Surrogate-model predictions

cubic FeNi₃(111) with a cubic SrTl(111) overlayer / surrogate r²SCAN+rVV10 / separation work: 2.28 J m-2
orthorhombic Ir₂Si(010) with a cubic Fe₄N(110) overlayer / surrogate r²SCAN+rVV10 / separation work: 4.57 J m-2
P41212 TeO2(101) on Fmmm Rb2P3(001) / surrogate r²SCAN+rVV10 / separation work: 0.59 J m-2
trigonal Ho₂O₂Se(011̄1) with a CsCl-type YbIn(100) overlayer / surrogate r²SCAN+rVV10 (remark: this method failed a lab check: work of separation) / separation work: 1.67 J m-2
interface between Pd(111) and MnP-type NiGe(210) / surrogate r²SCAN+rVV10 (remark: this method has passed no lab check, and failed one on pairs that react) / ideal work of separation (W_sep): 3.4 J m-2
Heusler Co₂FeSi(111) with a cubic ZrIr₃(100) overlayer / surrogate r²SCAN+rVV10 / separation work: 5.6 J m-2
Pm-3m HoRh(110) on Pnma TcP3(100) / surrogate r²SCAN+rVV10 (remark: this method failed a lab check: work of separation) / separation work: 2.84 J m-2
B2 TiRe(100) with a cubic LaZn(110) overlayer / surrogate r²SCAN+rVV10 / separation work: 3.85 J m-2